Within ML-r2SCAN, Ir7CuSn8 (space group P-1) is found to have a modulus of rigidity (G) of 59 GPa.

Within ML-r2SCAN, Mo5Ti11Se15 (space group P4mm) is found to have a modulus of rigidity (G) of 37.5 GPa.

Ca11La8Pt9Rh3 (space group R-3m) was studied in ML-r2SCAN, where its modulus of rigidity (G) equals 22.2 GPa.

Within ML-r2SCAN+rVV10, Fr4SrZnPo4 (space group I222) is found to have a modulus of rigidity (G) of 4.52 GPa.

RhSbSe4 (space group P2_1/c) was studied in ML-r2SCAN+rVV10, where its modulus of rigidity (G) equals 32.2 GPa.

Within ML-r2SCAN, Cs9InLi2N12 (space group Cmmm) is found to have a modulus of rigidity (G) of 8.3 GPa.

Within ML-r2SCAN+D4, Ta8SbSe (space group P4mm) is found to have a modulus of rigidity (G) of 46.4 GPa.

Within ML-r2SCAN+U, V3MgO4 (space group I4/mmm) is found to have a modulus of rigidity (G) of 110 GPa.